Surrogate-model predictions for materials that may not exist (not first-principles results).

ML-DD-RSH-CAM gives a F substitutional on S (F(S)) in AlZnLa3S7 (P6_3) (remark: further charges may be stable) a transition level above valence band (0/-1) of 3.28 eV.

ML-HSE06 predicts that a P substitutional on S (P(S)) in NbS4 (C2/c) (remark: further charges may be stable) has a transition level above valence band (0/-1) of 0.74 eV.

ML-r2SCAN with HSE06 band edges predicts that a Li substitutional on Ca (Li(Ca)) in Ba2CaWO6 (barium calcium tungsten oxide) (I4/m) (remark: further charges may be stable) has a transition level above valence band (0/-1) of 0.96 eV.

ML-HSE06 predicts that a N substitutional on O (N(O)) in Ba4Cs6GeS2O7 (P2_1/c) (remark: further charges may be stable) has a transition level above valence band (0/-1) of 2.01 eV.

ML-r2SCAN with HSE06 band edges gives interstitial H (H(i)) in ErOHSe (P2_1/m) (remark: further charges may be stable; 4f levels left out) a transition level above valence band (0/-1) of 1.70 eV.

ML-r2SCAN with HSE06 band edges gives a vanadium substitutional on Hf in Zr3HfO8 (P1) (remark: further charges may be stable) a transition level above valence band (0/-1) of 2.88 eV.

ML-HSE06 predicts that an Al substitutional on Ga (Al(Ga)) in Ga2AsP (P-4m2) (remark: further charges may be stable) has a transition level above valence band (0/-1) of 2.10 eV.

ML-DD-RSH-CAM predicts that K on Ba's site in Ba2HfO4 (I4/mmm) (remark: further charges may be stable) has a transition level above valence band (0/-1) of 1.72 eV.

ML-r2SCAN with HSE06 band edges gives a Co substitutional on Zn (Co(Zn)) in Zn3O(SO4)2 (zinc oxysulphate) (P2_1/m) (remark: further charges may be stable) a transition level above valence band (0/-1) of 5.13 eV.

ML-DD-RSH-CAM gives a Li substitutional on Lu (Li(Lu)) in TaLuRa2O6 (Fm-3m) (remark: further charges may be stable) a transition level above valence band (0/-1) of 1.53 eV.

ML-HSE06 gives an In-on-Te antisite (In(Te)) in LiInTe2 (lithium indium ditelluride) (I-42d) (remark: further charges may be stable) a transition level above valence band (0/-1) of 1.69 eV.

ML-HSE06 gives an Ac-on-K antisite (Ac(K)) in AcLaK2O4 (P2/m) (remark: further charges may be stable) a transition level above valence band (0/-1) of 4.66 eV.

ML-DD-RSH-CAM gives Sn on In's site in BaIn2As2P2S11 (P21/m) (remark: further charges may be stable) a transition level above valence band (0/-1) of 1.98 eV.

ML-r2SCAN predicts that a C substitutional on B (C(B)) in BN (boron nitride) (P6_3/mmc) (remark: further charges may be stable) has a transition level above valence band (0/-1) of 5.00 eV.

ML-HSE06 gives N on Se's site in NaGaSe2 (I-42d) (remark: further charges may be stable) a transition level above valence band (0/-1) of 0.71 eV.

ML-HSE06 gives a Fe substitutional on Sr (Fe(Sr)) in SrBe2O3 (P-3m1) (remark: further charges may be stable) a transition level above valence band (0/-1) of 4.27 eV.

ML-HSE06 gives an O substitutional on S (O(S)) in PdAs2S4 (C2/c) (remark: further charges may be stable) a transition level above valence band (0/-1) of 1.70 eV.

ML-r2SCAN+rVV10 with HSE06 band edges predicts that N on Te's site in BaNiTe (I41md) (remark: further charges may be stable) has a transition level above valence band (0/-1) of 0.68 eV.

ML-r2SCAN+rVV10 with HSE06 band edges predicts that a Sn substitutional on Sb (Sn(Sb)) in CuSbS3 (R-3) (remark: further charges may be stable) has a transition level above valence band (0/-1) of 0.16 eV.

ML-r2SCAN with HSE06 band edges predicts that a H interstitial (H(i)) in CuSrSF (P4/nmm) (remark: further charges may be stable) has a transition level above valence band (0/-1) of 1.55 eV.

ML-r2SCAN+rVV10 with HSE06 band edges gives an As substitutional (As(Te)) in Te (tellurium) (P3_121) (remark: further charges may be stable) a transition level above valence band (0/-1) of 0.00 eV.

ML-HSE06 predicts that W on Sb's site in Y3Au3Sb4 (I-43d) (remark: further charges may be stable) has a transition level above valence band (0/-1) of 0.61 eV.

ML-r2SCAN+rVV10 with HSE06 band edges gives the Sr vacancy (V(Sr)) in Bi2Sr3Te2S4 (R-3m) (remark: further charges may be stable) a transition level above valence band (0/-1) of 0.10 eV.

ML-HSE06 predicts that an O-on-F antisite (O(F)) in Ti4Sn2O9F2 (C2/m) (remark: further charges may be stable) has a transition level above valence band (0/-1) of 0.45 eV.

ML-r2SCAN+rVV10 with HSE06 band edges predicts that a N substitutional on Se (N(Se)) in MoSeS (molybdenum sulfoselenide) (P-3m1) (remark: further charges may be stable) has a transition level above valence band (0/-1) of 0.21 eV.

ML-DD-RSH-CAM gives a Te substitutional on Si (Te(Si)) in Rb3SiS3 (C2/m) (remark: further charges may be stable) a transition level above valence band (0/-1) of 3.28 eV.

ML-r2SCAN with HSE06 band edges gives N on Se's site in MgSe2 (Pa-3) (remark: further charges may be stable) a transition level above valence band (0/-1) of 0.57 eV.

ML-HSE06 gives a Mg substitutional on Ga (Mg(Ga)) in Ga4BaO7 (Pmn2_1) (remark: further charges may be stable) a transition level above valence band (0/-1) of 1.00 eV.

ML-r2SCAN with HSE06 band edges predicts that Al on Sn's site in BiSnSbO6 (P-31c) (remark: further charges may be stable) has a transition level above valence band (0/-1) of 0.28 eV.

ML-r2SCAN+rVV10 with HSE06 band edges predicts that interstitial P in Sr3In2P4 (C2/c) (remark: further charges may be stable) has a transition level above valence band (0/-1) of 0.72 eV.

ML-HSE06 predicts that a Si substitutional on Ge (Si(Ge)) in Ca2Ge3O8 (C2/m) (remark: further charges may be stable) has a transition level above valence band (0/-1) of 5.09 eV.

ML-r2SCAN+rVV10 with HSE06 band edges gives a Sr-on-Al antisite (Sr(Al)) in Al2SrTe4 (Cc) (remark: further charges may be stable) a transition level above valence band (0/-1) of 0.54 eV.